Properties predicted by machine learning for real and hypothetical materials:

Crystal  Theory  Remark  Young's modulus [GPa]
amorphous Sb23Sn11Se66  ML-r2SCAN+rVV10  a learned potential made the glass  20.2